Neural-network predictions for materials that may not exist (not first-principles results):

According to ML-r2SCAN+rVV10, the Pt–Na antisite pair in NaPtPS<sub>4</sub> (No. 140) (charge: 0) has a ΔE for site exchange of a nearby atom pair of 2.2 eV.
According to ML-r²SCAN, the Sn–Bi antisite pair in strontium tin bismuth oxide Sr<sub>4</sub>Sn<sub>5</sub>Bi<sub>2</sub>O<sub>17</sub> (No. 149) (charge: 0) has a ΔE for site exchange of a nearby atom pair of 1.4 eV.
At the ML-r²SCAN level, Pt and La on each other's sites in La2PtO5 (P-1) (charge: 0) shows a ΔE for site exchange of a nearby atom pair of 3.3 eV.
At the ML-r²SCAN level, Tl and Ga on each other's sites in Li3TlGa2O6 (P-31m) (charge: 0) shows a ΔE for site exchange of a nearby atom pair of 0.8 eV.
At the ML-r²SCAN level, the Nb–Zr antisite pair in Zr<sub>3</sub>NbCu<sub>2</sub> intermetallic (No. 123) (charge: 0) shows a ΔE for site exchange of a nearby atom pair of 0.3 eV.
At the ML-r²SCAN level, the Y–Zr antisite pair in Y<sub>16</sub>ZrTe<sub>2</sub>C<sub>11</sub> (No. 8) (charge: 0) shows a ΔE for site exchange of a nearby atom pair of 0.0 eV.
At the ML-r²SCAN level, Cu and Ni on each other's sites in Cu4NiSb2Se7 (P1) (charge: 0) shows a ΔE for site exchange of a nearby atom pair of 0.2 eV.
At the ML-r²SCAN level, Cu/B site exchange in B3 Cu1 Nb5 (P-1) (charge: 0) shows a ΔE for site exchange of a nearby atom pair of 1.3 eV.
At the ML-r²SCAN level, Rh and Ca on each other's sites in CaTmAl9Pt3Rh2 (I-4m2) (charge: 0) shows a ΔE for site exchange of a nearby atom pair of 3.4 eV.
According to ML-r²SCAN, the Hf–O antisite pair in Hf<sub>5</sub>O<sub>2</sub>S<sub>8</sub> (No. 12) (charge: 0) has a ΔE for site exchange of a nearby atom pair of 7.7 eV.
At the ML-r²SCAN level, the Al–Zr antisite pair in BaZr<sub>2</sub>Al<sub>4</sub>In intermetallic (No. 2) (charge: 0) shows a ΔE for site exchange of a nearby atom pair of 1.6 eV.
At the ML-r²SCAN level, the Co–Ge antisite pair in thorium cobalt germanide ThCoGe (No. 62) (charge: 0) shows a ΔE for site exchange of a nearby atom pair of 1.8 eV.
According to ML-r²SCAN, the Ga–Au antisite pair in Au<sub>2</sub>Ga intermetallic (No. 62) (charge: 0) has a ΔE for site exchange of a nearby atom pair of 0.6 eV.
According to ML-r²SCAN, Zn and W on each other's sites in ZnW3 (Fm-3m) (charge: 0) has a ΔE for site exchange of a nearby atom pair of 1.5 eV.
According to ML-r²SCAN, the Ca–Rh antisite pair in Ca<sub>4</sub>Sc<sub>6</sub>InRh<sub>3</sub> intermetallic (No. 140) (charge: 0) has a ΔE for site exchange of a nearby atom pair of 2.2 eV.
According to ML-r²SCAN, the S–Y antisite pair in yttrium ruthenium sulfide Y<sub>7</sub>RuS<sub>5</sub> (No. 36) (charge: 0) has a ΔE for site exchange of a nearby atom pair of 5.7 eV.